At the ML-r2SCAN+rVV10 level, Sr3MgSe4 (Cmmm) (T = 300 K) shows an isotopically pure lattice thermal conductivity of 2.67 W/(m K). According to ML-r2SCAN+rVV10, Li3AuS2 (Ibam) has a mean lattice thermal conductivity with one isotope of each element at 300 K by the Boltzmann equation in r2SCAN of 3.3 W/(m K). At the ML-r2SCAN+rVV10 level, Cu2MgGeTe4 (I-42m) (T = 300 K) shows an isotopically pure lattice thermal conductivity of 6.4 W/(m K). According to ML-r2SCAN meta-GGA, K2U3Te4O18 (P-1) (T = 300 K) has an isotopically pure lattice thermal conductivity of 1.09 W/(m K). At the ML-r2SCAN meta-GGA level, CaAg2GeTe4 (I-42m) (at 300 K) shows an isotopically pure lattice thermal conductivity of 0.42 W/(m K). According to ML-r2SCAN meta-GGA, Cs2Li2HfO4 (Cmce) has a mean lattice thermal conductivity with one isotope of each element at 300 K by the Boltzmann equation in r2SCAN of 0.96 W/(m K). At the ML-r2SCAN+U level, KRbFe10O16 (P4_332) (T = 300 K) shows an isotopically pure lattice thermal conductivity of 4.7 W/(m K). At the ML-r2SCAN meta-GGA level, Sr2MgAu2F10 (P321) (at 300 K) shows an isotopically pure lattice thermal conductivity of 1.17 W/(m K). At the ML-r2SCAN meta-GGA level, BaCrO4 (I222) shows a mean lattice thermal conductivity with one isotope of each element at 300 K by the Boltzmann equation in r2SCAN of 1.59 W/(m K). At the ML-r2SCAN+rVV10 level, Na2CdSnTe4 (I-4) (temperature: 300) shows a mean lattice thermal conductivity with one isotope of each element at 300 K by the Boltzmann equation in r2SCAN of 0.56 W/(m K). At the ML-r2SCAN+rVV10 level, HgPbS3 (P21/m) shows a mean lattice thermal conductivity with one isotope of each element at 300 K by the Boltzmann equation in r2SCAN of 0.84 W/(m K). According to ML-r2SCAN meta-GGA, Ba7Cd2Zn4Ti4O21 (Cm) has a mean lattice thermal conductivity with one isotope of each element at 300 K by the Boltzmann equation in r2SCAN of 1.71 W/(m K). At the ML-r2SCAN meta-GGA level, Sr3ZnSb2O9 (P6_3/mmc) (T = 300 K) shows an isotopically pure lattice thermal conductivity of 1.40 W/(m K). According to ML-r2SCAN meta-GGA, Al15Si2Te9P9 (P-1) has a mean lattice thermal conductivity with one isotope of each element at 300 K by the Boltzmann equation in r2SCAN of 10.3 W/(m K). At the ML-r2SCAN meta-GGA level, BaV3NS4 (P2_1/c) (T = 300 K) shows an isotopically pure lattice thermal conductivity of 2.27 W/(m K). According to ML-r2SCAN meta-GGA, NaCuC2 (P4_2/m) (temperature: 300) has a mean lattice thermal conductivity with one isotope of each element at 300 K by the Boltzmann equation in r2SCAN of 5.3 W/(m K).